Estimated by a model fitted to DFT

{"formula": "monoclinic ZrO2", "sg": "P21/c", "case": "O on Zr's site next to Se on O's site", "xc": "ML-hybrid DFT (HSE06)", "binding energy (positive if they attract) (O_Zr(-4) + Se_O(0) → O_Zr–Se_O(-4)) [eV]": 1.9}
{"formula": "3C-SiC", "sg": "F-43m", "case": "O on C's site next to interstitial Be", "xc": "surrogate hybrid DFT (HSE06)", "binding energy (positive if they attract) (O_C(0) + Be_i(+2) → O_C–Be_i(+2)) [eV]": 1.53}
{"formula": "Ga2O3", "sg": "C2/m", "case": "Ni migration by the vacancy mechanism, β-phase, on Ga's site, paired with a vacancy of Ga, charge -2", "xc": "ML-estimated DFT (r2SCAN)", "migration barrier [eV]": 2.31}
{"formula": "CdTe", "sg": "F-43m", "case": "O migration by the vacancy mechanism, zinc-blende, on Te's site, paired with a vacancy of Te, charge 0", "xc": "ML-predicted DFT (r2SCAN)", "migration barrier [eV]": 1.71}
{"formula": "MgO", "sg": "Fm-3m", "case": "Ga on Mg's site next to Re on Mg's site", "xc": "surrogate hybrid DFT (HSE06)", "binding energy (positive if they attract) (between neutral defects) [eV]": 0.85}
{"formula": "monoclinic HfO2", "sg": "P21/c", "case": "interstitial Cu next to interstitial Li", "xc": "ML-estimated hybrid DFT (HSE06)", "binding energy (positive if they attract) (between neutral defects) [eV]": 1.39}
{"formula": "wurtzite GaN", "sg": "P63mc", "case": "Mo on Ga's site next to Si on Ga's site", "xc": "surrogate hybrid DFT (HSE06)", "binding energy (positive if they attract) (Mo_Ga(+1) + Si_Ga(+1) → Mo_Ga–Si_Ga(+2)) [eV]": -0.36}
{"formula": "diamond-cubic Ge", "case": "interstitial Co neighboring a substitutional vanadium impurity", "xc": "ML-estimated hybrid DFT (HSE06)", "remark": "shallow levels aren't counted", "transition level above valence band (+2/0) [eV]": 0.06}
{"formula": "wurtzite OZn", "sg": "No. 186", "case": "interstitial Cl neighboring an Ag atom occupying a Zn lattice site", "xc": "estimated hybrid DFT (HSE06)", "remark": "shallow levels aren't counted", "transition level above valence band (+1/0) [eV]": 0.71}
{"formula": "hexagonal GeO2", "case": "Mg atom occupying a Ge lattice site neighboring a Ca atom occupying a Ge lattice site", "xc": "surrogate hybrid DFT (HSE06)", "remark": "shallow levels aren't counted", "transition level below conduction band (-2/-3) [eV]": 1.13}
{"formula": "GaInO4Zn", "sg": "No. 10", "case": "interstitial Cr neighboring an In vacancy, an ordered alloy", "xc": "ML-predicted hybrid DFT (HSE06)", "remark": "shallow levels aren't counted", "transition level above valence band (+1/-1) [eV]": 1.87}
{"formula": "cubic O3Y2", "sg": "No. 206", "case": "P atom occupying an Y lattice site neighboring a Cl atom occupying an O lattice site", "xc": "ML-hybrid DFT (HSE06)", "binding energy (positive if they attract) (between neutral defects) [eV]": 1.71}
{"formula": "2H-MoS2", "case": "interstitial Cr neighboring a Be atom occupying a Mo lattice site", "xc": "ML-predicted hybrid DFT (HSE06)", "binding energy (positive if they attract) (Be_Mo(-3) + Cr_i(+1) → Be_Mo–Cr_i(-2)) [eV]": 2.44}
{"formula": "alpha-Al2O3", "case": "Hf atom occupying an Al lattice site neighboring a Ca atom occupying an Al lattice site", "xc": "ML-hybrid DFT (HSE06)", "remark": "shallow levels aren't counted", "transition level above valence band (+1/0) [eV]": 0.67}
{"formula": "zinc blende GeSi", "case": "N atom occupying a Si lattice site neighboring a C atom occupying a Si lattice site, an ordered alloy", "xc": "surrogate hybrid DFT (HSE06)", "remark": "shallow levels aren't counted", "transition level above valence band (+1/0) [eV]": 0.27}
{"formula": "C", "sg": "No. 227", "case": "substitutional vanadium impurity neighboring a substitutional Al impurity", "xc": "ML-estimated hybrid DFT (HSE06)", "remark": "shallow levels aren't counted", "transition level below conduction band (+1/0) [eV]": 4.09}
{"formula": "hexagonal La2O3", "case": "interstitial C neighboring a F atom occupying an O lattice site", "xc": "ML-estimated hybrid DFT (HSE06)", "remark": "shallow levels aren't counted", "transition level above valence band (-1/-3) [eV]": 4.9}
{"formula": "zircon-type HfO4Si", "case": "interstitial Mn neighboring a Sc atom occupying a Si lattice site", "xc": "ML-hybrid DFT (HSE06)", "remark": "shallow levels aren't counted", "transition level above valence band (+2/+1) [eV]": 2.23}
{"formula": "beta-N4Si3", "case": "Re atom occupying a Si lattice site neighboring a Ba atom occupying a Si lattice site", "xc": "ML-estimated hybrid DFT (HSE06)", "binding energy (positive if they attract) (Ba_Si(-2) + Re_Si(0) → Ba_Si–Re_Si(-2)) [eV]": 0.49}
{"formula": "sphalerite SeZn", "case": "interstitial Be neighboring a Zr atom occupying a Zn lattice site", "xc": "ML-estimated hybrid DFT (HSE06)", "binding energy (positive if they attract) (Zr_Zn(0) + Be_i(+2) → Zr_Zn–Be_i(+2)) [eV]": 0.52}
{"formula": "anatase O2Ti", "sg": "No. 141", "case": "Ti-vacancy-assisted migration of Ti-site Y, 5- charge state", "xc": "ML-predicted DFT (r2SCAN)", "migration barrier [eV]": 2.28}
{"formula": "diamond cubic Si", "sg": "No. 227", "case": "interstitial Na neighboring a substitutional Zn impurity", "xc": "surrogate hybrid DFT (HSE06)", "remark": "shallow levels aren't counted", "transition level above valence band (0/-1) [eV]": 0.26}
{"formula": "ZB AsGa", "case": "Sn atom occupying a Ga lattice site neighboring a F atom occupying an As lattice site", "xc": "surrogate hybrid DFT (HSE06)", "binding energy (positive if they attract) (Fermi level at mid-gap) [eV]": 0.65}
{"formula": "zinc blende GaSb", "case": "interstitial N neighboring a Be atom occupying a Ga lattice site", "xc": "ML-predicted hybrid DFT (HSE06)", "binding energy (positive if they attract) (Be_Ga(-1) + N_i(-1) → Be_Ga–N_i(-2)) [eV]": 0.01}